These calculated values have been blurred a little, so none is exact

alpha-quartz SiO2 (space group P3221), sodium interstitial beside substitutional carbon on the oxygen sublattice; approximate HSE06 (remark: C_O–Na_i(+2) may not be converged; C_O–Na_i(+1) is lower with its parts further apart); transition level above valence band (+2/+1) 1.72 eV
monoclinic HfO2, Si on Hf's site next to interstitial Cu; approximate HSE06; energy of the +1/0 transition below the conduction band bottom 1.33 eV
hafnon, HfSiO4, La occupying one Hf site and substitutional Al on the Si site on neighbouring sites; approximate HSE06 (remark: Al_Si–La_Hf can rearrange into a lower defect); binding energy (positive if they attract) (Al_Si(0) + La_Hf(-1) → Al_Si–La_Hf(-1)) 0.33 eV
InGaZnO4 (space group P2/m), Li_Zn-Sn_In pair, an ordered alloy; approximate HSE06; complex binding energy for total charge +2 0.12 eV
wurtzite AlN, Si on the Al sublattice as a nearest neighbour of Si at a site normally held by Al; approximate HSE06; ε(+2/0) − E_V 4.17 eV
α-quartz GeO2 (space group P3121), P at a site normally held by Ge as a nearest neighbour of the Ge monovacancy; approximate HSE06 (remark: the host may rearrange around P_Ge–v_Ge(0); P_Ge–v_Ge can rearrange into a lower defect; v_Ge can rearrange into a lower defect); charge-neutral pair binding energy 4.4 eV
zinc-blende ZnSe, extra H atom between lattice sites paired with a vacancy left by a missing Se atom at nearest-neighbour distance; approximate HSE06; thermodynamic +1/-1 level above the valence band 2.39 eV
zinc-blende GaP, O_P-H_i pair; approximate HSE06; complex binding energy for total charge +2 0.42 eV
HfZrO4 (space group Pc), La on Hf's site next to Mg on Hf's site, an ordered alloy; approximate HSE06; reaction energy gain for La_Hf(-1) + Mg_Hf(-2) → La_Hf–Mg_Hf(-3) -0.04 eV
silicon, one Co atom in an interstitial position and substitutional B on the Si site side by side; approximate HSE06; binding energy (attraction positive) for B_Si(-1) + Co_i(+1) → B_Si–Co_i(0) 0.26 eV
θ-Al2O3, complex of magnesium substituting for aluminum and the oxygen vacancy; approximate HSE06; stabilization energy of the pair in Mg_Al(-1) + v_O(0) → Mg_Al–v_O(-1) 0.85 eV
germanium, Ge vacancy in the first coordination shell of the Al_Ge substitutional defect; approximate HSE06 (remark: Al_Ge–v_Ge(-2) may not be converged); neutral binding energy 0.93 eV
SiC, 0 state of the S_Si-V_Si pair, 3C, unpaired electrons: 2; approximate HSE06; energy barrier for diffusion (excluding formation) (in all three dimensions) 4.74 eV
BeO, +3 state of interstitial In, wurtzite; approximate HSE06 (remark: In r2SCAN a form with the displaced host atom further from the guest, or the host further rearranged, lies up to 0.2 eV below the lowest compact form); activation energy for migration (within the (0 0 1) plane) 2.37 eV
cubic diamond (C), interstitial carbon beside aluminum replacing a carbon atom; approximate HSE06; energy released by the reaction Al_C(-1) + C_i(+1) → Al_C–C_i(0) 2.75 eV
ZrN (space group Fm-3m), P migration by the vacancy mechanism, rock-salt, on N's site, paired with a vacancy of N; approximate r2SCAN; hopping barrier for long-range diffusion (in all three dimensions) 3.42 eV